According to ML-DFT (PBEsol), the (110) face of MgRuSb (space group F-43m, no. 216) has a γ_surf of 1.09 J/m2. At the ML-HSE06 on a learned potential's paths level, oxygen hopping between interstitial positions in Y2HgO4 (space group Fd-3m, no. 227) (ion charge: -2, path: the easiest) shows a migration barrier E_m of 0.94 eV. According to ML-r2SCAN meta-GGA, Mo2S5 (space group C2/c, no. 15) has an estimated band gap of 0.32 eV. According to ML-r2SCAN meta-GGA, a-HfO2 covered by ScTi, with 2 interfacial O atoms per nm² (remark: a learned potential made the glass) has a W_sep (unrelaxed) of 4.28 J/m2. At the ML-r2SCAN meta-GGA level, Al2InGe (space group P21/m, no. 11) shows a bulk modulus B of 62 GPa. At the ML-r2SCANh level, Ca2NbO4Br (space group Pbcm, no. 57) shows a static dielectric constant of 11.5. At the ML-r2SCAN meta-GGA level, the (101) face of Sc2U2Al2C5 (space group Pbcn, no. 60) shows a workfunction of 2.95 eV. At the ML-r2SCAN with HSE06 band edges level, PtIn2 on AlN(0001) (remark: this method failed a lab check) shows an electron Schottky barrier of 2.65 eV.